Estimates for ideal, clean interfaces

Q: What does ML-estimated r2SCAN+rVV10 give for P63/mmc PtSb(10-10) on P6/mmm LaGa2(0001)?
A: The ideal work of separation is 2.27 J/m².